Estimates, from a fitted model

For each compound: ML-estimated thermal conductivity [W/(m K)]; ML-estimated melting point [kelvins]
LiLu5W4O20 is 3.1, 1830
monoclinic SnCu3As7 (P21/m) is 2.3, 845
Sr2SiTe2Se2 is 0.75, 1303
AgH (silver hydride) is 3.5, 696
Cu2AlAs2 is 12, 1144
Sr5Lu2Ta2O13 is 1.9, 2737
BeGeP2 is 56, 1633
GaAl4N5 is 27, 2465
MnBr (manganese monobromide) is 2.4, 1045
InLi5S4 is 3.7, 1345
MgS0.7Se0.3 is 3.9, 1867
triclinic RbGeNbS5 (P-1) is 1.0, 1090
B3DyO10Sr4 is 1.5, 1824
Li4GeSe4 is 2.0, 1031
Zr3.5Sn0.5 is 9, 1857
Eu2CoSi2O7 is 3.0, 1746
BaBe2As2 is 4.2, 1829
LaPS2O is 1.8, 1276
Al1.96Ga0.04O3 is 17, 2131
PtAsSe is 11, 1238
HgGd2O4 is 2.6, 1875
GdCr1.4Mn0.6As2 is 3.6, 1529
HfC0.9801Ge0.0099 is 36, 4101
PdCl2O6 is 3.1, 401